Surrogate-model predictions

crystal & method & remark & interfacial work of separation [J/m²] \\
\hline
YPt3(111) deposited on NiSi2(111) & ML-predicted r2SCAN+rVV10 & - & 3.15 \\
NbAu2(11-20) deposited on Hf5Ge3(0001) & ML-predicted r2SCAN+rVV10 & - & 3.51 \\
Mo2GaC(0001) deposited on NiSi2(110) & ML-predicted r2SCAN+rVV10 & - & 4.39 \\
I4/mcm Zr2Ni(211) on P63/mmc Ti2AlC(0001) & ML-predicted r2SCAN+rVV10 & - & 3.87 \\
ZnV2O6(001) deposited on cubic HfO2(111) & ML-predicted r2SCAN+rVV10 & - & 0.94 \\
Fm-3m Au(111) on Fm-3m YB12(100) & ML-predicted r2SCAN+rVV10 & - & 2.04 \\
Ce(001) on Al-ended Ti2AlN(0001) (211 MAX structure) & ML-predicted r2SCAN+rVV10 & this method has passed no lab check, and failed one on pairs that react & 2.43 \\
Cu(111) in contact with NaCl(110) & ML-predicted r2SCAN+rVV10 & this method failed a lab check: a work of adhesion's change between two substrates & 0.56 \\
ErSb(100) deposited on Nb3Al2C(100) & ML-predicted r2SCAN+rVV10 & - & 2.1 \\
MoP(0001) deposited on InGaSb2(100) [zincblende (110)] & ML-predicted r2SCAN+rVV10 & this method failed a lab check: work of separation & 2.75 \\
Pm-3n Nb3Te(100) on Pm-3m Ni3Si(100) & ML-predicted r2SCAN+rVV10 & - & 4.3 \\
Hf2S(0001) deposited on SnTe(111) & ML-predicted r2SCAN+rVV10 & this method failed a lab check: work of separation & 2.78 \\
TiSi(001) deposited on Ti5Si3(0001) & ML-predicted r2SCAN+rVV10 & - & 3.55 \\
As2Te3(001) deposited on KSmS2(0001) & ML-predicted r2SCAN+rVV10 & - & 0.28 \\
TaO2(100) deposited on Nb3B4(001) & ML-predicted r2SCAN+rVV10 & - & 2.41 \\
Zr(0001) deposited on Ca3SiO(110) & ML-predicted r2SCAN+rVV10 & this method failed a lab check: work of separation & 1.65 \\